According to ML-r2SCAN with hybrid band edges, the GaN/a-Al<sub>0.6</sub>Hf<sub>0.4</sub>N<sub>1.13</sub> interface (remark: a learned potential made the glass; this method failed a lab check) has an electron barrier of 0.62 eV.